Estimated by a model fitted to DFT

With ML-estimated DFT-HSE06, we obtain for the As–Ca complex (As_O–Ca_Hf) in monoclinic HfO2 (space group P21/c) an association energy (As_O (q = -1) + Ca_Hf (q = -2) → (As_O–Ca_Hf) (q = -3), > 0 is attractive) of -0.41 eV.